Estimates, from a fitted model

ML-estimated workfunction [eV]:
Ca₀.₉₆Sr₀.₀₄P₆ | 4.37
WMoO₄ | 4.34
La₀.₉₁Ca₀.₀₉B₆ | 2.73
Ti₂HfN₄ [Cmcm] | 4.46
Ni₂MgSb₄ [Cmcm] | 4.59
Ta₃GeSe₆ | 4.56
MnAl₂ | 4.46
Ho₃S₄ | 3.61
C₀.₉Sn₀.₁ [P6₃/mmc] | 4.44
LaRh₅.₆₉Ga₀.₄ | 4.05
Bi₁₃K₃Se₂₁ | 5.08
K4VGa5S12 | 4.60
Ba2HgSe3 | 4.24
Hf₀.₁N₆ScZr₄.₉ | 2.51
MnB6 | 4.80
Al₂Gd₄Eu₂S₁₁ | 4.23